Estimates for ideal, clean interfaces

With ML-estimated r2SCAN+rVV10, we obtain for Pnma TiSi(210) on I4/mcm Fe2B(101) an ideal work of separation of 3.55 J/m^2.

With ML-estimated r2SCAN+rVV10, we obtain for a P-31m Ta2N(0001)/Pnma GdAlO3(110) junction (remark: this method failed a lab check: work of separation) an ideal work of separation of 2.33 J/m^2.

Calculations on a Fm-3m TaC(100)/P3_121 BeF2(10-11) junction with ML-estimated r2SCAN+rVV10 (remark: this method failed a lab check: work of separation) yield an ideal work of separation of 0.9 J/m^2.

Calculations on a Cmcm NbB(010)/I4/mmm Bi2O2Te(101) junction with ML-estimated r2SCAN+rVV10 (remark: this method failed a lab check: work of separation) yield an ideal work of separation of 2.84 J/m^2.